About these data: all values are estimated by a machine-learned model of the named method and are neither calculated nor measured. Some random noise has been added.

The ML-estimated HSE complex binding energy (energy released on pairing) for neutral pair from neutral constituents for a pair made of an In-for-Si substitution and an interstitial Fe atom in zinc-blende Si0.5Ge0.5 (long-range-ordered alloy) is about 0.82 eV.
[ML-estimated HSE] The Eb (positive means attraction) for neutral pair from neutral constituents for a beryllium atom occupying a hafnium lattice site neighboring a vanadium atom occupying a hafnium lattice site in zircon-type HfSiO₄ is 5.7 eV.
In the case of the rhenium(0001)/yttrium orthovanadate (100) (zircon structure) interface with 1.1e15 sulfur atoms per square centimetre (remark: not checked against measurements), the relaxed work of separation (impurity left on the energetically preferred surface) from ML-estimated r²SCAN is about 0.1 J m-2.
If ML-estimated HSE is used for a vacancy of O next to Na on Ge's site in rutile GeO2 (P42/mnm), the resulting complex binding energy (neutral pair from neutral constituents, energy cost of separating the pair) is about 5.0 eV.
With ML-estimated HSE, the incremental binding energy (separate cluster and interstitial minus the combined complex, all neutral) for sulfur at an interstitial site trapped by a complex of one vacancy and two In on adjoining lattice sites in diamond cubic elemental silicon is 5.2 eV.
In ML-estimated HSE, the stepwise interstitial binding energy associated with the vanadium interstitial added to a cluster of two Sb substituted next to a vacancy in germanium (remark: all defects neutral) is 2.38 eV.
Using ML-estimated r²SCAN, we find that the interfacial segregation energy for substitutional boron on the Si site at the SiGe(001) face beneath a layer of thallium (remark: an idealized interface) is about -0.34 eV.
The predicted Eb (neutral pair from neutral constituents, energy released on pairing) for the (Ti_{i} + Zr_{i}) complex in 2H-Se2W (P63/mmc), using ML-estimated HSE, is 1.3 eV.
ML-estimated HSE | a substitutional H impurity at the As site neighboring a vanadium interstitial defect in cubic boron monoarsenide (F-43m) | Eb (neutral pair from neutral constituents, energy cost of separating the pair) | about 3.1 eV
For the Cu interstitial next to Si replacing N in c-BN, the association energy (positive means attraction) for neutral defects at the ML-estimated HSE level of theory is 3.9 eV.
For the H–Na complex (H(Si)–Naᵢ) in Si (silicon), the ML-estimated HSE complex binding energy (isolated defects minus complex) for neutral defects is 2.05 eV.
ML-estimated r²SCAN+rVV10 puts the relaxed separation work for the chromium(110)/VSi-terminated trivanadium silicide (001) (A15 structure) boundary decorated with phosphorus at a dose of 6.1e14 cm^-2 (remark: this method has passed no lab check, and failed one on pairs that react) at 3.39 J m-2.
The short answer is that the ML-estimated HSE binding energy (positive if they attract) (between neutral defects) for the carbon-titanium pair (C$_{Se}$–Ti$_{i}$) in zinc selenide (ZnSe) is 5.0 eV.
Our ML-estimated HSE estimate of the association energy for neutral defects (positive if bound) for a W–Bi defect pair (W_i–Bi_Te) in zinc telluride (F-43m) is 2.2 eV.
As for a defect pair of a substitutional Mo dopant and a substitutional Br dopant in diamond-cubic germanium (Fd-3m), the binding energy (positive if they attract) (between neutral defects) with ML-estimated HSE comes out at about 1.16 eV.
For the minimum segregation energy (interface minus semiconductor interior, at the most favourable site) for aluminum at a site normally held by Si at the plane of contact between YIn$_{3}$ and silicon(001) (remark: an idealized interface), the ML-estimated r²SCAN value is -1.59 eV.
Note that the ML-estimated r²SCAN interfacial dopant segregation energy for one palladium atom in an interstitial position at the interface that SiGe(110) forms with ScRh (relaxed from COD 2310892) (remark: an idealized interface) is -1.69 eV.
